Rough figures, taken from calculations and perturbed at random

Q: What does approximate HSE give for an Al-for-Zr substitution complexed with a Si-for-Hf substitution (Al_{Zr}–Si_{Hf}) in HZO (HfZrO₄) in Pc (an ordered alloy)?
A: The transition level above valence band (0/-1) is 1.57 eV.

Q: What does approximate HSE give for a substitutional Au dopant complexed with a substitutional Ga dopant (Au_{Si}–Ga_{Si}) in diamond cubic silicon?
A: The binding energy (positive if they attract) (Au_Si(+1) + Ga_Si(-1) → Au_Si–Ga_Si(0)) is 1.11 eV.

Q: What does approximate HSE give for Mg on In's site next to Zn on In's site in bixbyite In2O3 in Ia-3 (remark: the host may rearrange around Mg_In–Zn_In(+1); the host may rearrange around Zn_In(+1))?
A: The binding energy (positive if they attract) (Mg_In(0) + Zn_In(+1) → Mg_In–Zn_In(+1)) is 1.37 eV.

Q: What does approximate HSE give for a Mg-for-Si substitution complexed with O in an interstitial position (Mg_{Si}–Oᵢ) in β-silicon nitride (remark: Mg_Si–O_i can rearrange into a lower defect)?
A: The binding energy (positive if they attract) (Mg_Si(-1) + O_i(0) → Mg_Si–O_i(-1)) is 1.26 eV.